These calculated values have been blurred a little, so none is exact

wurtzite GaN (P63mc), B on Ga's site next to a vacancy of Ga / approximate DFT-HSE06 (remark: B_Ga–v_Ga can rearrange into a lower defect) / binding energy (positive means attraction) for B_Ga^{0} + Vac_Ga^{3-} → (B_Ga-Vac_Ga)^{3-}: 0.35 eV
monoclinic HfO2, Al_Hf-N_O pair / approximate DFT-HSE06 / binding energy (positive means attraction) for Al_Hf^{-} + N_O^{4+} → (Al_Hf-N_O)^{3+}: 3.36 eV
corundum (Al2O3), Si_Al-Zn_Al pair / approximate DFT-HSE06 (remark: some electrons of Si_Al–Zn_Al(-4) may be the host's own; Si_Al–Zn_Al(-4) may not be converged; some electrons of Si_Al(-3) may be the host's own) / binding energy (positive means attraction) for Si_Al^{3-} + Zn_Al^{-} → (Si_Al-Zn_Al)^{4-}: -0.88 eV
β-Ga2O3, Fe_Ga-N_O pair / approximate DFT-HSE06 / binding energy (positive means attraction) for Fe_Ga^{0} + N_O^{-} → (Fe_Ga-N_O)^{-}: -0.01 eV
α-quartz SiO2 (P3221), N on O's site next to P on Si's site / approximate DFT-HSE06 / binding energy (positive means attraction) for N_O^{-} + P_Si^{+} → (N_O-P_Si)^{0}: 2.18 eV
4H-SiC (P63mc), B on Si's site next to C on Si's site / approximate DFT-HSE06 / binding energy (positive means attraction) for B_Si^{0} + C_Si^{0} → (B_Si-C_Si)^{0}: 0.61 eV
monoclinic ZrO2 (No. 14), N_O-Si_Zr pair / approximate DFT-HSE06 / binding energy (positive means attraction) for neutral defects: 0.63 eV